Y5Sc4In4 in I4/m, No. 87 by ML-r²SCAN => E_form -0.4 eV atom⁻¹
ZnSe0.6875Te0.3125/Hg0.0625Mg0.9375S on Zn0.5625Mg0.4375Se(001) by ML-HSE06 + SOC (remark: this method failed a lab check) => Ec(Hg0.0625Mg0.9375S) - Ec(ZnSe0.6875Te0.3125) 0.1 eV
(104)-oriented Y4Mn3CuB12Ir18 surface in P4/nmm, No. 129 by ML-RPBE => CH3 adsorption energy (RPBE) 0.2 eV
TlBiSe2 in P63/mmc, (10-13) surface, from the bulk band edges by ML-HSE06 => ionization potential 4.6 eV
Ta2CuMg in Fm-3m, No. 225 by ML-r²SCAN => unscreened plasma frequency 5.0 eV
Zn2MnF6 in I4_1/a, No. 88 by ML-r2SCAN+U and HSE06 => static dielectric constant 10
Li10N3Cl in P-6m2, No. 187 by ML-HSE06 => estimated bandgap energy 2.4 eV
Ca16Hf15TeO48 in Pccm, No. 49 by ML-r²SCAN => E_form -3.5 eV atom⁻¹